Q: What does ML-HSE06 give for rhombohedral KAg2YBr6 (space group #146)?
A: The estimated Eg is 3.7 eV.

Q: What does ML-HSE06 with spin-orbit coupling give for monoclinic HfSi2O6 (space group #15)?
A: The estimated Eg is 7.4 eV.